Machine-learning estimates, not calculations

I4/mmm Pt2Si(112) on P63/mmc MoSe2(0001) by surrogate r2SCAN+rVV10 (remark: this method failed a lab check: work of separation) → work of separation per unit area 0.66 J/m²
tetragonal NbPd3(001)/hcp Os(0001) junction by surrogate r2SCAN+rVV10 → work of separation per unit area 5.55 J/m²
R-3c Ti2O3(01-12) on P63/mmc NiSb(10-10) by surrogate r2SCAN+rVV10 → work of separation per unit area 1.37 J/m²
tetragonal Ta3B2(110)/orthorhombic KAuO2(001) junction by surrogate r2SCAN+rVV10 (remark: this method failed a lab check: work of separation) → work of separation per unit area 0.44 J/m²
C15 ScNi2(110)/skutterudite IrAs3(110) junction by surrogate r2SCAN+rVV10 (remark: this method failed a lab check: work of separation) → work of separation per unit area 3.49 J/m²
cubic RbF(100)/cubic CdS(100) junction by surrogate r2SCAN+rVV10 → work of separation per unit area 0.53 J/m²
Pd(111) on Pd2Si(11−21) (Fe2P structure) by surrogate r2SCAN+rVV10 (remark: this method has passed no lab check, and failed one on pairs that react) → interface separation energy 3.85 J/m²
orthorhombic BaPd(010)/trigonal Ag2F(10-10) junction by surrogate r2SCAN+rVV10 → work of separation per unit area 2.05 J/m²
SiO2(001) [I-42d]/hexagonal CdS(11-20) junction by surrogate r2SCAN+rVV10 → work of separation per unit area 1.14 J/m²
Fm-3m Ir2P(100) on Fm-3m Rh(111) by surrogate r2SCAN+rVV10 → work of separation per unit area 4.93 J/m²
hcp Os(10-10)/body-centered tetragonal In(101) junction by surrogate r2SCAN+rVV10 → work of separation per unit area 3.09 J/m²
orthorhombic SrGd2O4(001)/monoclinic HfO2(10-1) junction by surrogate r2SCAN+rVV10 → work of separation per unit area 1.46 J/m²
trigonal IrGe4(10-11)/rutile IrO2(110) junction by surrogate r2SCAN+rVV10 → work of separation per unit area 2.18 J/m²
Sb(0001)/TiB(101) (FeB structure) by surrogate r2SCAN+rVV10 (remark: this method has passed no lab check, and failed one on pairs that react) → interface separation energy 1.46 J/m²
Pnma Ru2Si(001) on Pnma Sr2Sn(100) by surrogate r2SCAN+rVV10 (remark: this method failed a lab check: work of separation) → work of separation per unit area 1.78 J/m²
R-3m Ba3As2O8(01-12) on F-43m Li2AgSb(110) by surrogate r2SCAN+rVV10 → work of separation per unit area 0.8 J/m²